Learned estimates of DFT results for materials that may not exist.

Q: What does ML-r2SCAN with HSE06 band edges give for a Ni$_{3}$Ge/AlGaN$_{2}$(10$\bar{1}$0) stack (remark: this method failed a lab check)?
A: The Φ$_{Bn}$ is 2.03 eV.

Q: What does ML-DFT (r2SCAN) give for a (10$\bar{1}$)-oriented monoclinic Y$_{4}$Al$_{2}$O$_{9}$ surface?
A: The IP is 5.63 eV.

Task: estimate the ML-DFT (r2SCAN) result for BiPO$_{4}$ (space group No. 88) (temperature: 300).
Answer: κ$_{L}$ (avg., isotopically pure, 300 K, r2SCAN-BTE) 2.41 W/m-K

Q: What does ML-DFT (r2SCAN) give for a neutral oxygen vacancy (V$_\text{O}$) in Ba$_{2}$Mo$_{6}$O$_{13}$ (space group No. 12) (O-rich)?
A: The ΔE$_{f}$ is 4.66 eV.